Estimated by a model fitted to DFT

surrogate r2SCAN+rVV10 gives fcc Rh (100) deposited on orthorhombic Pd3B (001) an ideal work of separation of 3.92 J/m^2. surrogate r2SCAN+rVV10 predicts that P63/mmc Ti(0001) on Pm-3m FeNi3(100) has an ideal work of separation of 6.09 J/m^2. surrogate r2SCAN+rVV10 predicts that TaN (10-10) (P-6m2) deposited on CsCl-type TbZn (100) has an ideal work of separation of 3.1 J/m^2. surrogate r2SCAN+rVV10 predicts that A15 Nb3Au (100) deposited on orthorhombic YSi (010) has an ideal work of separation of 2.48 J/m^2. surrogate r2SCAN+rVV10 gives cubic ScPt (110) deposited on TiSi2 (010) (Cmcm) an ideal work of separation of 2.87 J/m^2. surrogate r2SCAN+rVV10 predicts that cubic ScB12 (110) deposited on cubic Yb (100) has an ideal work of separation of 3.18 J/m^2. surrogate r2SCAN+rVV10 predicts that hexagonal NbN (10-10) deposited on Pu2C3-type Y2C3 (110) has an ideal work of separation of 2.55 J/m^2. surrogate r2SCAN+rVV10 predicts that Fm-3m Au(110) on F-43m InAs(110) (remark: this method failed a lab check: work of separation) has an ideal work of separation of 1.42 J/m^2. surrogate r2SCAN+rVV10 predicts that tetragonal Sn (100) deposited on orthorhombic ScGe2 (010) has an ideal work of separation of 1.67 J/m^2. surrogate r2SCAN+rVV10 predicts that orthorhombic Sb2Se3 (101) deposited on cubic Ge (100) has an ideal work of separation of 1.11 J/m^2. surrogate r2SCAN+rVV10 predicts that Pm-3m LuPd(111) on C2/m AlNbO4(001) (remark: this method failed a lab check: work of separation) has an ideal work of separation of 1.37 J/m^2. surrogate r2SCAN+rVV10 predicts that A15 Nb3Au (110) deposited on fcc Ni (110) has an ideal work of separation of 4.95 J/m^2. surrogate r2SCAN+rVV10 predicts that trigonal Ti6O (10-10) deposited on C15 LuIr2 (111) has an ideal work of separation of 5.46 J/m^2. surrogate r2SCAN+rVV10 predicts that Pbcm PbO(100) on P63/mmc CaIn2P2(0001) has an ideal work of separation of 0.52 J/m^2. surrogate r2SCAN+rVV10 gives the Cu (001)–RuB2 (210) (ruthenium diboride structure) interface (remark: this method has passed no lab check, and failed one on pairs that react) an ideal work of separation of 3.24 J/m^2. surrogate r2SCAN+rVV10 gives hexagonal Re (10-11) deposited on tetragonal Nb21S8 (100) an ideal work of separation of 4.56 J/m^2. surrogate r2SCAN+rVV10 gives Pm-3m HfRu(111) on R-3m PtTe(0001) an ideal work of separation of 2.37 J/m^2. surrogate r2SCAN+rVV10 predicts that tetragonal Cr5B3 (101) deposited on pyroxene-type BiGaO3 (001) (remark: this method failed a lab check: work of separation) has an ideal work of separation of 2.45 J/m^2. surrogate r2SCAN+rVV10 predicts that the TiAl (101)–Ta2B (101) (CuAl2 structure) interface (remark: this method has passed no lab check, and failed one on pairs that react) has an ideal work of separation of 3.94 J/m^2. surrogate r2SCAN+rVV10 predicts that rhombohedral Bi2Se3 (0001) deposited on orthorhombic InOF (101) has an ideal work of separation of 0.26 J/m^2. surrogate r2SCAN+rVV10 gives C2/m Sr2Ru3O10(10-1) on P4/mmm MnPd(001) an ideal work of separation of 4.49 J/m^2. surrogate r2SCAN+rVV10 predicts that α-V2C (110) deposited on tetragonal Nb5Si3 (110) has an ideal work of separation of 4.8 J/m^2. surrogate r2SCAN+rVV10 gives the Rh (001)–N-terminated Ti3AlN (001) (antiperovskite structure) interface (remark: this method has passed no lab check, and failed one on pairs that react) an ideal work of separation of 4.73 J/m^2. surrogate r2SCAN+rVV10 gives P4/mmm NbRu(101) on Pmmn RuB2(100) an ideal work of separation of 5.18 J/m^2. surrogate r2SCAN+rVV10 gives cubic Fe (110) deposited on antifluorite Rh2P (111) an ideal work of separation of 3.25 J/m^2. surrogate r2SCAN+rVV10 gives Fm-3m Yb(110) on F-43m CuCl(110) (remark: this method failed a lab check: work of separation) an ideal work of separation of 2.19 J/m^2. surrogate r2SCAN+rVV10 predicts that P6/mmm TiB2(0001) on Pnma GdGaO3(100) (remark: this method failed a lab check: work of separation) has an ideal work of separation of 3.5 J/m^2. surrogate r2SCAN+rVV10 predicts that body-centered tetragonal In (101) deposited on rock-salt KF (100) (remark: this method failed a lab check: work of separation) has an ideal work of separation of 0.28 J/m^2. surrogate r2SCAN+rVV10 predicts that hexagonal NbAu2 (11-20) deposited on orthorhombic Cs2S3 (010) (remark: this method failed a lab check: work of separation) has an ideal work of separation of 0.54 J/m^2. surrogate r2SCAN+rVV10 gives hexagonal LiPd (10-10) deposited on cubic RbCaF3 (100) (remark: this method failed a lab check: work of separation) an ideal work of separation of 0.81 J/m^2. surrogate r2SCAN+rVV10 gives B2 HoMg (100) deposited on antiperovskite Ti3InN (100) an ideal work of separation of 2.59 J/m^2. surrogate r2SCAN+rVV10 predicts that fcc Au (110) deposited on tetragonal Cu2ZnSiTe4 (001) (remark: this method failed a lab check: work of separation) has an ideal work of separation of 1.18 J/m^2.